Learned estimates of DFT results for known or invented materials (not simulated directly).

Ti₇TcO₁₆ (#11)
functional: ML-HSE06
electronic dielectric constant: 5.73

AgIn₅Se₈ (#111), vacancy on the indium sublattice, growth conditions most conducive to defect formation
functional: ML-r²SCAN+rVV10 with HSE06 band edges
remark: further charges may be stable
defect formation energy with EF halfway between the VBM and CBM: 1.82 eV

Ac₂O₃ (actinium sesquioxide) (#1)
functional: ML-r²SCAN
predicted E_gap: 3.32 eV

ZrInSi₂Pt₃O (#129)
functional: ML-r²SCAN
elastic shear modulus: 45.4 GPa

1T-TaS₂/tungsten diselenide monolayer contact
functional: ML-r²SCAN+rVV10 with HSE06 band edges
remark: this method failed a lab check
Schottky barrier to the conduction band: 1.54 eV

GaMoN (#129), neutral vacancy on the gallium sublattice, gallium chemical potential at its upper limit
functional: ML-r²SCAN
E_form: 0.89 eV

amorphous Ti54B21Hf25
functional: ML-r²SCAN
remark: a learned potential made the glass
ΔEf: -0.13 eV atom⁻¹

amorphous In57Ga36Ge7 oxide
functional: ML-r²SCAN+rVV10
remark: a learned potential made the glass
material density: 6.19 g/cm^3